Machine-learning estimates, not calculations

## cubic zinc sulphide (#216), Y–vacancy pair moving on the Zn sublattice, zinc-blende, q = -1
ML-estimated r²SCAN results
migration barrier: 1.63 eV

## HfO2 (Pca21), Cd on Hf's site next to In on Hf's site
estimated HSE06 results
binding energy (positive if they attract) (Cd_Hf(0) + In_Hf(-1) → Cd_Hf–In_Hf(-1)): 0.42 eV

## rhombohedral lithium tantalate (#161), interstitial As (As_i) diffusion, rhombohedral, q = -1
ML-r²SCAN results
migration barrier: 0.73 eV

## C (Fd-3m), Bi on C's site next to N on C's site
surrogate HSE06 results
binding energy (positive if they attract) (Bi_C(+1) + N_C(+1) → Bi_C–N_C(+2)): 0.15 eV

## HfZrO4 (Pc), K on Hf's site next to Ta on Hf's site, an ordered alloy
ML-HSE06 results
remark: shallow levels aren't counted
transition level below conduction band (+2/+1): 4.71 eV

## beta-gallium(III) oxide (#12), Mo–O complex (Mo_Ga–O_i)
ML-estimated HSE06 results
remark: shallow levels aren't counted
transition level below conduction band (+2/+1): 2.82 eV

## 4H-silicon carbide, Bi–C complex (Bi_C–C_Si)
ML-estimated HSE06 results
binding energy (positive if they attract) (Fermi level at mid-gap): 1.76 eV

## zinc-blende AlAs (F-43m), In on Al's site next to Li on Al's site
ML-predicted HSE06 results
binding energy (positive if they attract) (In_Al(0) + Li_Al(-1) → In_Al–Li_Al(-1)): 0.07 eV